Estimates, from a fitted model

compound | ML-estimated heat of formation [eV atom⁻¹]
Ge2TeF12, -2.3
GaGdLiO6P, -2.9
TmS2 (thulium disulfide), -1.9
BaGe7N10, -0.34
Ag12Ga4S13, -0.41
TmAsGeO6, -2.4
BrSi, -0.57
ZrPd5, -0.55